Surrogate-model predictions

We ran ML-HSE06 on Ag in place of one Sc atom paired with substitutional N on the O sublattice in bixbyite Sc2O3 and found that its reaction energy gain for Ag_Sc(-1) + N_O(+4) → Ag_Sc–N_O(+3) is 2.59 eV.

We ran ML-predicted HSE06 on a complex of an extra Cr atom between lattice sites and the N-on-O substitution at nearest-neighbour separation in β-Ga2O3 and found that its binding energy of the pair in charge state +2 is 0.98 eV.

When tellurium replacing an oxygen atom paired with zirconium replacing an indium atom in InGaZnO4 (P2/m) (an ordered alloy) is calculated with ML-HSE06, the neutral binding energy is 0.05 eV.

We ran ML-estimated HSE06 on a nearest-neighbor pair of Si on the Hf site and Re on the Hf site in monoclinic HfO2 (P21/c) and found that its complex binding energy for total charge 0 is 0.13 eV.

We ran ML-estimated HSE06 on one Fe atom in place of a host Al atom and Ti occupying one Al site on neighbouring sites in α-Al2O3 and found that its pair binding energy (Fe_Al(-1) + Ti_Al(0) → Fe_Al–Ti_Al(-1)) is 0.32 eV.

When a pair made of a substitutional C impurity at the Si site and a substitutional vanadium impurity at the Ge site in zinc-blende Si0.5Ge0.5 (ordered alloy phase) is calculated with ML-estimated HSE, the pair binding energy (energy released on pairing) for C_Si (q = 0) + vanadium_Ge (q = -1) -> (C_Si–vanadium_Ge) (q = -1) is 0.34 eV.

When the In_Al-H_i complex in wurtzite AlN is calculated with ML-HSE06, the binding energy with the Fermi level at mid-gap is 0.16 eV.

We ran ML-HSE06 on the B-on-Zr substitution and H at an interstitial site on neighbouring sites in monoclinic ZrO2 and found that its binding energy (attraction positive) for B_Zr(+1) + H_i(+1) → B_Zr–H_i(+2) is 0.86 eV.

When Bi on Si's site next to interstitial Fe in c-Si is calculated with estimated HSE06, the binding energy evaluated at the conduction band's bottom is 0.09 eV.

When interstitial Li beside a Ta_Ga substitution in wurtzite GaN is calculated with surrogate HSE06, the Fermi-level-dependent binding energy at the conduction band's bottom is 0.28 eV.

We ran estimated HSE06 on gallium at a strontium site next to silicon replacing an oxygen atom in tetragonal SrTiO3 and found that its association energy for Ga_Sr(+1) + Si_O(+4) → Ga_Sr–Si_O(+5) is 1.36 eV.

When a complex of the Y-on-Cu substitution and the Ba_Cu substitutional defect at nearest-neighbour separation in cuprite Cu2O is calculated with surrogate HSE06, the charge-neutral pair binding energy is 0.19 eV.

When the B_Ge-Cu_Ge pair in diamond-cubic Ge (Fd-3m) is calculated with estimated HSE06, the pair binding energy at total charge -2 is -0.29 eV.

We ran estimated HSE06 on Ni on C's site next to a vacancy of C in C (Fd-3m) and found that its neutral binding energy is 8.29 eV.

When the Hf_Zr-Y_Hf pair in Hf0.5Zr0.5O2 in hafnia's polar orthorhombic form, with Hf and Zr in alternate (001) planes is calculated with ML-HSE06, the energy released by the reaction Hf_Zr(-1) + Y_Hf(-1) → Hf_Zr–Y_Hf(-2) is -0.05 eV.

We ran ML-HSE06 on Cu on Zn's site next to Mg on Zn's site in zinc-blende ZnTe and found that its charge-conserving binding energy for Cu_Zn(-1) + Mg_Zn(0) → Cu_Zn–Mg_Zn(-1) is 0.05 eV.

We ran ML-HSE06 on a complex of beryllium at a silicon site and platinum replacing a silicon atom in 4H-SiC and found that its binding energy at E_F = mid-gap is 0.17 eV.

When Mg at a site normally held by La next to the N interstitial in A-La2O3 is calculated with ML-HSE06, the neutral complex dissociation energy is 2.53 eV.

When the Br_N-Ti_B pair in c-BN is calculated with estimated HSE06, the binding energy of the -1 complex is 1.82 eV.

We ran surrogate HSE06 on P at a site normally held by O with Al substituting for Zn as its nearest neighbour in zincite (ZnO) and found that its reaction energy gain for Al_Zn(+1) + P_O(-1) → Al_Zn–P_O(0) is 0.59 eV.

We ran ML-HSE06 on the Cu_i defect as a nearest neighbour of P on the As sublattice in In0.5Ga0.5As, with In and Ga in alternate (001) planes (the real alloy is mostly random) and found that its binding energy with the Fermi level at the conduction band's bottom is 0.07 eV.

When C on Ga's site next to Si on Ga's site in zinc-blende GaAs is calculated with ML-HSE06, the complex binding energy for total charge +2 is -0.2 eV.

We ran ML-predicted HSE06 on H at an interstitial site and Zn at a site normally held by Mg side by side in rock-salt MgO and found that its binding energy (attraction positive) for Zn_Mg(0) + H_i(-1) → Zn_Mg–H_i(-1) is 0.44 eV.

When the Si_O-Cl_i complex in bixbyite In2O3 is calculated with surrogate HSE06, the binding energy of the pair in charge state 0 is 1.06 eV.